Surrogate-model predictions

crystal; method; remark; work of separation [J/m2]
CaPdF6(01-12)/AgGaS2(103); ML-estimated r2SCAN+rVV10; -; 0.5
Ti2GaC(0001)/Ni2Si(001); ML-estimated r2SCAN+rVV10; -; 4.6
MgSc2S4(110)/TiPtSn(110); ML-estimated r2SCAN+rVV10; -; 1.3
TbHg(110)/TiAl3(001); ML-estimated r2SCAN+rVV10; -; 2.6
Er(0001)/Os(0001); ML-estimated r2SCAN+rVV10; -; 4.4
Ta(110) bonded to TaSi2(11−21); ML-estimated r2SCAN+rVV10; this method has passed no lab check, and failed one on pairs that react; 4.5
Pt3Ge2(100)/Sb2Te(0001); ML-estimated r2SCAN+rVV10; -; 1.6
Ni(111) bonded to Mo2C(110); ML-estimated r2SCAN+rVV10; this method has passed no lab check, and failed one on pairs that react; 3.9
LaNi2(100)/monoclinic HfZrO4(001) [ferroelectric hafnia (100)]; ML-estimated r2SCAN+rVV10; this method failed a lab check: work of separation; 2.1
CuSe2(001)/MgSiN2(100); ML-estimated r2SCAN+rVV10; this method failed a lab check: work of separation; 1.6
Mg(10-11)/SiO2(001) (P41212); ML-estimated r2SCAN+rVV10; this method failed a lab check: work of separation; 2.1
BaO2(110)/CdCN2(01-12); ML-estimated r2SCAN+rVV10; -; 0.6
Pm-3m YPt3(100) on Pmmn Cu3Al(001); ML-estimated r2SCAN+rVV10; -; 3.9
HfB2(11-20)/Fe2O3(01-12); ML-estimated r2SCAN+rVV10; this method failed a lab check: work of separation; 2.4
Cr5B3(112)/TiAl3(001); ML-estimated r2SCAN+rVV10; -; 4.4
Al3Sc(111) bonded to VC(110); ML-estimated r2SCAN+rVV10; this method has passed no lab check, and failed one on pairs that react; 3.8
Mo(100)/LiGa(100); ML-estimated r2SCAN+rVV10; -; 3.7
LuPd(110)/BaNiO3(10-10); ML-estimated r2SCAN+rVV10; this method failed a lab check: work of separation; 3.3
Pm-3m HfIr3(100) on Fm-3m LiF(100); ML-estimated r2SCAN+rVV10; this method failed a lab check: work of separation; 1
AgAlS2(101)/ScF3(100); ML-estimated r2SCAN+rVV10; -; 1.1
R-3m Sb(0001) on P6/mmm LaGa2(0001); ML-estimated r2SCAN+rVV10; -; 1.8
CaMg2Sb2(0001)/K2MgH4(001); ML-estimated r2SCAN+rVV10; -; 0.6
Xe(100)/SrTiO3(100); ML-estimated r2SCAN+rVV10; -; 0.3
HgIn(10-14)/NiS(11-20); ML-estimated r2SCAN+rVV10; -; 1.3
MnGa(001)/MgTi2O5(001); ML-estimated r2SCAN+rVV10; this method failed a lab check: work of separation; 1.7
LaCu2(10-11)/WO3(001); ML-estimated r2SCAN+rVV10; this method failed a lab check: work of separation; 2
P21/m TiS3(001) on P-3m1 SrZn2As2(10-11); ML-estimated r2SCAN+rVV10; -; 0.5
NiSb2(101)/Si(110); ML-estimated r2SCAN+rVV10; this method failed a lab check: work of separation; 1.8
I4/m Nb5Te4(100) on Pm-3m ZrRu(100); ML-estimated r2SCAN+rVV10; -; 2.2
TiB2(0001)/Ti8C5(01-15); ML-estimated r2SCAN+rVV10; -; 4.5
Fm-3m Pt(100) on R-3m Bi(01-15); ML-estimated r2SCAN+rVV10; -; 2.8
NiB(111)/TiSi(001); ML-estimated r2SCAN+rVV10; -; 2.8